1. LiTlS in R-3m, #166: ML-DFT-HSE06 estimated energy band gap 1.52 eV
2. ZrTe2/1L-Bi2Te3: ML-r2SCAN+rVV10 with HSE06 band edges (remark: this method failed a lab check) ΦBn -0.07 eV
3. RaNi in Cmcm, #63, (150)-oriented surface: ML-DFT-r2SCAN surface energy γ 0.35 J/m²
4. amorphous As75Zn25 oxide: ML-r2SCAN+rVV10 (remark: a learned potential made the glass) dens. 4.36 g cm⁻³
5. Rh(111) on Ta2O5(100) (B-type pentoxide structure): ML-r2SCAN+rVV10 with HSE06 band edges ΦBn 1.21 eV
6. Zn2Ni3O8 in P-3m1, #164: ML-r2SCAN+U bulk modulus B0 173 GPa
7. Sr2Pd6Sb3 in P-62m, #189: ML-DFT-r2SCAN E_form -0.71 eV/atom
8. Mg3Ru2PtSn3 in P-62m: ML-DFT-r2SCAN estimated energy band gap 0.00 eV